Surrogate-model predictions

Pm-3m YMg(110) on Fm-3m HoS(100) / estimated r2SCAN+rVV10 / work of separation: 1.3 J/m^2
anti-ThCr2Si2-type Gd$_2$BiO$_2$(103)/rhombohedral GeTe(11-20) junction / estimated r2SCAN+rVV10 (remark: this method failed a lab check: work of separation) / work of separation: 0.7 J/m^2
cubic LaPd$_3$(110)/tetragonal CuAu(001) junction / estimated r2SCAN+rVV10 / work of separation: 3.5 J/m^2
P21/m PbTi3O7(100) on P21/m HfSe3(001) / estimated r2SCAN+rVV10 / work of separation: 0.3 J/m^2
P4/mbm Ta3B2(100) on P21/c TaON(11-1) / estimated r2SCAN+rVV10 (remark: this method failed a lab check: work of separation) / work of separation: 3.6 J/m^2
cubic LaPd$_3$(111)/orthorhombic Pt$_2$Ge$_3$(100) junction / estimated r2SCAN+rVV10 / work of separation: 2.6 J/m^2
cubic LaZn(110)/monoclinic Bi$_2$Se$_3$O$_{10}$(100) junction / estimated r2SCAN+rVV10 (remark: this method failed a lab check: work of separation) / work of separation: 2.6 J/m^2
tetragonal Ga$_2$AsP(100) [zincblende (110)]/marcasite-type OsSb$_2$(110) junction / estimated r2SCAN+rVV10 / work of separation: 0.8 J/m^2
cubic HfN(100)/hexagonal ScAl$_3$C$_3$(10-10) junction / estimated r2SCAN+rVV10 (remark: this method failed a lab check: work of separation) / work of separation: 1.9 J/m^2
cubic SrMg(110)/bcc Ta(100) junction / estimated r2SCAN+rVV10 / work of separation: 2 J/m^2
V(110) deposited on RhSi(110) / estimated r2SCAN+rVV10 (remark: this method has passed no lab check, and failed one on pairs that react) / work of separation: 4.3 J/m^2
tetragonal Mo$_3$B$_2$(110)/TiO$_2$(110) [P4$_2$/mnm] junction / estimated r2SCAN+rVV10 (remark: this method failed a lab check: work of separation) / work of separation: 2.4 J/m^2
KI(100) [Fm-3m]/BaNiO3(11-20) [P6_3/mmc] / estimated r2SCAN+rVV10 / work of separation: 0.6 J/m^2
Ni(001) on C(110) (diamond structure) / estimated r2SCAN+rVV10 (remark: this method failed its lab check) / work of separation: 4.7 J/m^2
NiAl(110) deposited on Al$_2$SiO$_5$(101) / estimated r2SCAN+rVV10 (remark: this method failed a lab check: a work of adhesion's change between two substrates) / work of separation: 0.9 J/m^2
orthorhombic CaTi$_2$O$_4$(001)/cubic HfRu(110) junction / estimated r2SCAN+rVV10 / work of separation: 2.3 J/m^2
MAX-phase Ti$_2$AlN(0001)/rhombohedral InSe(0001) junction / estimated r2SCAN+rVV10 (remark: this method failed a lab check: work of separation) / work of separation: 2.4 J/m^2
tetragonal Ba$_2$Nb$_5$O$_9$(001)/tetragonal SnO$_2$(110) junction / estimated r2SCAN+rVV10 (remark: this method failed a lab check: work of separation) / work of separation: 1.8 J/m^2
orthorhombic Pd$_7$Se$_4$(010)/tetragonal TlSe(100) junction / estimated r2SCAN+rVV10 (remark: this method failed a lab check: work of separation) / work of separation: 1.1 J/m^2
monoclinic LaTaO$_4$(001)/cubic KHgF$_3$(110) junction / estimated r2SCAN+rVV10 / work of separation: 1.2 J/m^2
cubic SrTiO$_3$(110)/cubic Cu$_3$TaSe$_4$(110) junction / estimated r2SCAN+rVV10 / work of separation: 0.8 J/m^2
cubic Mo$_3$Ge(100)/anti-Ruddlesden–Popper Ca$_4$Bi$_2$O(001) junction / estimated r2SCAN+rVV10 (remark: this method failed a lab check: work of separation) / work of separation: 1.7 J/m^2
orthorhombic CuTe(001)/bcc K(110) junction / estimated r2SCAN+rVV10 / work of separation: 0.9 J/m^2
Cu2ZnGeS4(110) [I-42m]/CdS(110) [F-43m] / estimated r2SCAN+rVV10 / work of separation: 0.7 J/m^2
L10 MnPt(001)/L-Mg$_2$NF(001) junction / estimated r2SCAN+rVV10 (remark: this method failed a lab check: work of separation) / work of separation: 1.8 J/m^2
hexagonal Co(10-11)/orthorhombic InVO$_4$(010) junction / estimated r2SCAN+rVV10 (remark: this method failed a lab check: work of separation) / work of separation: 1.7 J/m^2
hexagonal AgCoO$_2$(0001)/rhombohedral CaSnF$_6$(01-12) junction / estimated r2SCAN+rVV10 / work of separation: 0.5 J/m^2
bcc Nb(110)/monoclinic MgV$_2$O$_6$(001) junction / estimated r2SCAN+rVV10 (remark: this method failed a lab check: work of separation) / work of separation: 2.5 J/m^2
tetragonal W$_5$Si$_3$(100)/NaCl-type ThGe(100) junction / estimated r2SCAN+rVV10 / work of separation: 2.3 J/m^2
Td-WTe$_2$(001)/orthorhombic VB(010) junction / estimated r2SCAN+rVV10 / work of separation: 2 J/m^2
cubic HoTe(100)/tetragonal W$_2$B(001) junction / estimated r2SCAN+rVV10 / work of separation: 2.4 J/m^2
Cmcm HfGe2(010) on Fm-3m Ag(100) / estimated r2SCAN+rVV10 / work of separation: 2.2 J/m^2